Machine-learning estimates, not calculations

## Nb<sub>3</sub>Al<sub>2</sub>C(100) on top of Nb<sub>5</sub>Si<sub>3</sub>(100)
ML-r2SCAN+rVV10 results
work of separation: 4.1 J/m²

## Li(110) on WB(110) (α-MoB structure)
ML-r2SCAN+rVV10 results
remark: this method has passed no lab check, and failed one on pairs that react
work of separation: 2.5 J/m²

## ErMg(110) on top of GdTaO<sub>4</sub>(010)
ML-r2SCAN+rVV10 results
remark: this method failed a lab check: work of separation
work of separation: 1.5 J/m²

## Pnma TiSi(110) on Pnma Co2Si(001)
ML-r2SCAN+rVV10 results
work of separation: 4.2 J/m²

## Fm-3m Fe3Al(100) on Fm-3m BaS(100)
ML-r2SCAN+rVV10 results
remark: this method failed a lab check: work of separation
work of separation: 1 J/m²

## Pm-3m YPt3(110) on I-4 Zr3Te(110)
ML-r2SCAN+rVV10 results
work of separation: 5.9 J/m²

## AlTi<sub>4</sub>N<sub>3</sub>(0001) on top of PrCd(111)
ML-r2SCAN+rVV10 results
work of separation: 2.6 J/m²

## Ag(111)/Bi<sub>2</sub>O<sub>3</sub>(−101) interface
ML-r2SCAN+rVV10 results
remark: this method failed a lab check: a work of adhesion's change between two substrates
work of separation: 0.8 J/m²

## Mo(110)/Nb-terminated NbB<sub>2</sub>(0001) interface
ML-r2SCAN+rVV10 results
remark: this method has passed no lab check, and failed one on pairs that react
work of separation: 5.5 J/m²

## ScSb(100) on top of RuS<sub>2</sub>(100)
ML-r2SCAN+rVV10 results
remark: this method failed a lab check: work of separation
work of separation: 1.5 J/m²

## P63/mmc Ru(10-10) on P4/nmm ZrS(001)
ML-r2SCAN+rVV10 results
work of separation: 2.5 J/m²

## Nb<sub>5</sub>N<sub>6</sub>(10-10) on top of Au(111)
ML-r2SCAN+rVV10 results
work of separation: 2.7 J/m²

## Im-3m Li(110) on P6/mmm MgB2(10-10)
ML-r2SCAN+rVV10 results
work of separation: 2.9 J/m²

## I4/mmm WSi2(110) on F-43m GaSb(111)B
ML-r2SCAN+rVV10 results
remark: this method failed a lab check: work of separation
work of separation: 2 J/m²

## Fm-3m Pt(111) on F-43m CdS(110)
ML-r2SCAN+rVV10 results
remark: this method failed a lab check: work of separation
work of separation: 1.7 J/m²

## RuO<sub>2</sub>(110) on top of Ta<sub>2</sub>GaC(0001)
ML-r2SCAN+rVV10 results
work of separation: 4.9 J/m²

## LaMg<sub>3</sub>(111) on top of Rh<sub>2</sub>P(100)
ML-r2SCAN+rVV10 results
work of separation: 3.8 J/m²

## VTc(111) on top of RbNdO<sub>2</sub>(0001)
ML-r2SCAN+rVV10 results
remark: this method failed a lab check: work of separation
work of separation: 0.6 J/m²

## NiAl(110) on top of ScS(100)
ML-r2SCAN+rVV10 results
work of separation: 1.5 J/m²

## I-42d SiO2(110) on R-3m RbLuO2(10-14)
ML-r2SCAN+rVV10 results
work of separation: 2 J/m²

## Im-3m Nb(110) on Pm-3m NbRh3(100)
ML-r2SCAN+rVV10 results
work of separation: 5.5 J/m²

## Ti<sub>2</sub>InN(0001) on top of Ir<sub>3</sub>Si(101)
ML-r2SCAN+rVV10 results
work of separation: 6.3 J/m²

## LaH<sub>2</sub>(110) on top of orthorhombic SrZrO<sub>3</sub>(001)
ML-r2SCAN+rVV10 results
remark: this method failed a lab check: work of separation
work of separation: 1.3 J/m²

## TiH<sub>2</sub>(112) on top of cubic GaN(100)
ML-r2SCAN+rVV10 results
remark: this method failed a lab check: work of separation
work of separation: 3.4 J/m²